the cubic SrTe (100)/cubic Mg3NF3 (100) interface was studied in ML-r2SCAN+rVV10 with HSE06 band edges, where its valence offset (film less substrate) equals 1.9 eV.

Within ML-r2SCAN+rVV10 with HSE06 band edges, the orthorhombic YCrO3 (110)/orthorhombic Cd2GeAs4 (001) interface is found to have a valence offset (film less substrate) of -1.9 eV.

the hexagonal CdS (11-20)/orthorhombic SrGd2O4 (001) interface was studied in ML-r2SCAN+rVV10 with HSE06 band edges (remark: 4f levels left out), where its valence offset (film less substrate) equals 0.4 eV.

Within ML-r2SCAN+rVV10 with HSE06 band edges, the orthorhombic Sr2Nb2O7 (010)/rhombohedral CuGaO2 (01-12) interface is found to have a valence offset (film less substrate) of -2.9 eV.

Within ML-r2SCAN+rVV10 with HSE06 band edges, the β-SiB3 (010)/tetragonal PbF4 (001) interface is found to have a valence offset (film less substrate) of 2.6 eV.

Within ML-r2SCAN+rVV10 with HSE06 band edges, the monoclinic HgCdO2 (100)/tetragonal AlGaAs2 (100) [zincblende (110)] interface, coincidence cell 3 is found to have a valence offset (film less substrate) of -1.3 eV.

the cubic SrTe (100)/cubic InP (110) interface was studied in ML-r2SCAN+rVV10 with HSE06 band edges, where its valence offset (film less substrate) equals 0.1 eV.

the tetragonal SrAu2O4 (110)/cubic RuGe (100) interface was studied in ML-r2SCAN+rVV10 with HSE06 band edges, where its valence offset (film less substrate) equals -1.7 eV.

the cubic AlP (110)/tetragonal CuGaS2 (101) interface was studied in ML-r2SCAN+rVV10 with HSE06 band edges, where its valence offset (film less substrate) equals -0.3 eV.

the tetragonal AlGaAs2 (001) [zincblende (100)]/trigonal BaMg2As2 (0001) interface was studied in ML-r2SCAN+rVV10 with HSE06 band edges, where its valence offset (film less substrate) equals 0.2 eV.

Within ML-r2SCAN+rVV10 with HSE06 band edges, P42/mnm SnO2(110) on Pm-3m BaSnO3(110), fit 3 is found to have a valence offset (film less substrate) of -0.2 eV.

Within ML-r2SCAN+rVV10 with HSE06 band edges, the hexagonal ZnO (11-20)/tetragonal AgAlSe2 (103) interface is found to have a valence offset (film less substrate) of -1.3 eV.